Machine-learning estimates, not calculations

AgBr(100)/PtP2(100) by ML-predicted r2SCAN+rVV10 -> work of separation 1.1 J/m²
WC(10-10)/NiSi2(110) by ML-predicted r2SCAN+rVV10 -> work of separation 3 J/m²
Na2S5(110)/LaYO3(100) by ML-predicted r2SCAN+rVV10 -> work of separation 0.7 J/m²
Pm-3m Ba3SnO(111) on P-6m2 MoP(0001) by ML-predicted r2SCAN+rVV10 -> work of separation 2.2 J/m²
P2/c GdTaO4(001) on Pbcn Rh2O3(100) by ML-predicted r2SCAN+rVV10 -> work of separation 2.4 J/m²
TiO(20-1)/YPt3(100) by ML-predicted r2SCAN+rVV10 -> work of separation 4.2 J/m²
scheelite-structured CaMoO4(112)–Na(110) interface by ML-predicted r2SCAN+rVV10 (remark: this method failed a lab check: a work of adhesion's change between two substrates) -> work of separation 0.7 J/m²
rock salt-structured NaF(110)–Ni(111) interface by ML-predicted r2SCAN+rVV10 (remark: this method failed a lab check: a work of adhesion's change between two substrates) -> work of separation 0.6 J/m²
AuSn(10-10)/MnO2(100) by ML-predicted r2SCAN+rVV10 (remark: this method failed a lab check: work of separation) -> work of separation 1.2 J/m²
Hf3Ge2(100)/Ge2Sb2Te5(0001) by ML-predicted r2SCAN+rVV10 (remark: this method failed a lab check: work of separation) -> work of separation 2 J/m²
NiAs(10-10)/Rh(111) by ML-predicted r2SCAN+rVV10 -> work of separation 3 J/m²
Mo3B2(201)/Sn(101) by ML-predicted r2SCAN+rVV10 -> work of separation 2.4 J/m²
Ti2C(100)/HfPdSn(100) by ML-predicted r2SCAN+rVV10 (remark: this method failed a lab check: work of separation) -> work of separation 3 J/m²
PdCoO2(0001)/BeSe(111)A by ML-predicted r2SCAN+rVV10 (remark: this method failed a lab check: work of separation) -> work of separation 2.5 J/m²
I4/mmm MoSi2(110) on I41/amd YSi2(103) by ML-predicted r2SCAN+rVV10 -> work of separation 2.3 J/m²
Ag(110)/HfIr3(111) by ML-predicted r2SCAN+rVV10 -> work of separation 2.7 J/m²
Pm-3m TbZn(111) on P42/mnm V8N(100) by ML-predicted r2SCAN+rVV10 -> work of separation 3.6 J/m²
CaS(100)/SrZn2P2(10-11) by ML-predicted r2SCAN+rVV10 -> work of separation 0.8 J/m²
Au(111)/InF3(10-14) by ML-predicted r2SCAN+rVV10 (remark: this method failed a lab check: work of separation) -> work of separation 0.7 J/m²
PmPo(100)/V3B2(100) by ML-predicted r2SCAN+rVV10 -> work of separation 2.4 J/m²
P63/mmc Mg(10-11) on I-42d SiO2(101) by ML-predicted r2SCAN+rVV10 (remark: this method failed a lab check: work of separation) -> work of separation 2.2 J/m²
TmAu(110)/Fe2B(001) by ML-predicted r2SCAN+rVV10 -> work of separation 3.3 J/m²
Fm-3m LaMg3(111) on Fm-3m HfB12(111) by ML-predicted r2SCAN+rVV10 -> work of separation 4.3 J/m²
molybdite-structured MoO3(100)–Pb(111) interface by ML-predicted r2SCAN+rVV10 (remark: this method failed a lab check: a work of adhesion's change between two substrates) -> work of separation 0.7 J/m²
MoN(10-11)/Ta3N5(001) by ML-predicted r2SCAN+rVV10 (remark: this method failed a lab check: work of separation) -> work of separation 3.6 J/m²
YScO3(100)/Ga2Se3(010) by ML-predicted r2SCAN+rVV10 -> work of separation 1.1 J/m²
Im-3m V(110) on Fm-3m Co(100) by ML-predicted r2SCAN+rVV10 -> work of separation 6 J/m²
VRh3(110)/NdGa2(0001) by ML-predicted r2SCAN+rVV10 -> work of separation 4.2 J/m²
VN(100)/NaTmS2(0001) by ML-predicted r2SCAN+rVV10 (remark: this method failed a lab check: work of separation) -> work of separation 0.4 J/m²
NbRu(110)/Mg(0001) by ML-predicted r2SCAN+rVV10 -> work of separation 2.7 J/m²
I4/mcm CuAl2(211) on Pmmn TaNi3(010) by ML-predicted r2SCAN+rVV10 -> work of separation 4.4 J/m²
Mo3Ge(111)/Zr3AlN(010) by ML-predicted r2SCAN+rVV10 -> work of separation 4.1 J/m²